Calculated results with some random noise added

m-HfO2, Sr_Hf-Zr_Hf pair; approximate HSE06; ε(-1/-2) referenced to the valence band edge: 1.06 eV
4H-SiC, nearest-neighbor pair of interstitial O and substitutional Ga on the Si sublattice; approximate HSE06; binding energy for E_F pinned at mid-gap: -0.5 eV